Task: estimate the ML-r²SCAN result for the (110) surface plane of strontium selenide (SrSe2) in I4/mcm, no. 140 (from the bulk band edges).
Answer: VBM depth below vacuum 4.33 eV

Q: What does ML-r²SCAN give for the (001) surface of Sc2Sn2O7 in C2/m (from the bulk band edges)?
A: The VBM depth below vacuum is 7.58 eV.